ML-r2SCAN+rVV10 gives In2Au4SnSb3 (P-4m2, No. 115) a reflectance at the dip minimum of 66 %.
ML-r2SCAN meta-GGA gives BaAgAu4 (F-43m, No. 216) a reflectance at the dip minimum of 41 %.
ML-r2SCAN meta-GGA predicts that LaAg2Sb2 (I4/mmm, No. 139) has a reflectance at the dip minimum of 45 %.
ML-r2SCAN meta-GGA predicts that HfTiNPt (F-43m, No. 216) has a reflectance at the dip minimum of 38 %.
ML-r2SCAN meta-GGA predicts that VCoIn2 (I4/mmm, No. 139) has a reflectance at the dip minimum of 52 %.
ML-r2SCAN meta-GGA gives Ti3Mn8Al (P3m1, No. 156) a reflectance at the dip minimum of 52 %.
ML-r2SCAN meta-GGA predicts that ordered SrPd2Ga0.5Al1.5 (P-4m2, No. 115) has a reflectance at the dip minimum of 54 %.
ML-r2SCAN meta-GGA predicts that Ra4Nb4O11 (Im-3m) has a reflectance at the dip minimum of 5 %.
ML-r2SCAN meta-GGA gives Hf3La3AlAu2 (P-62m) a reflectance at the dip minimum of 52 %.
ML-r2SCAN meta-GGA predicts that LaNiPN (P4/nmm, No. 129) has a reflectance at the dip minimum of 23 %.
ML-r2SCAN meta-GGA gives Sr2Mg4GaSi3 (P-4m2) a reflectance at the dip minimum of 36 %.
ML-r2SCAN meta-GGA gives SrZn2 (P-42m) a reflectance at the dip minimum of 60 %.
ML-r2SCAN meta-GGA predicts that Ca3Mg2Cu2Bi6Pd8 (P-4m2, No. 115) has a reflectance at the dip minimum of 37 %.
ML-r2SCAN meta-GGA gives CaNiAg11 (C2/m, No. 12) a reflectance at the dip minimum of 61 %.
ML-r2SCAN meta-GGA predicts that Zr3Ta3Al2Cr8Ni8 (I-42m, No. 121) has a reflectance at the dip minimum of 52 %.
ML-r2SCAN meta-GGA gives ordered Ba0.5Ca0.5Pt (P-6m2, No. 187) a reflectance at the dip minimum of 27 %.
ML-r2SCAN meta-GGA gives HfCd2 (P6/mmm, No. 191) a reflectance at the dip minimum of 42 %.
ML-r2SCAN meta-GGA gives HfGe2 (I4/mcm) a reflectance at the dip minimum of 54 %.
ML-r2SCAN meta-GGA gives Gd2AuO4 (I4/mmm, No. 139) a reflectance at the dip minimum of 8 %.
ML-r2SCAN meta-GGA gives Pt2MoSn4 (R-3m) a reflectance at the dip minimum of 50 %.
ML-r2SCAN meta-GGA predicts that SrRuGa6 (P4/mmm) has a reflectance at the dip minimum of 47 %.
ML-r2SCAN+rVV10 gives La4BiSe2Te (Imma) a reflectance at the dip minimum of 19 %.
ML-r2SCAN meta-GGA gives CaMg2Pd4Sc (R-3m) a reflectance at the dip minimum of 40 %.
ML-r2SCAN+rVV10 predicts that Zn3YTe4 (Cmmm) has a reflectance at the dip minimum of 25 %.